1. a-Hf0.61Ti0.32Si0.07O2: ML-r2SCAN+rVV10 (remark: a learned potential made the glass) material density 7.31 g/cc